Estimates for ideal, clean interfaces

- yttrium dodecaboride (100)/YAg(100) stack: surrogate r²SCAN+rVV10 W_sep 3.97 J m-2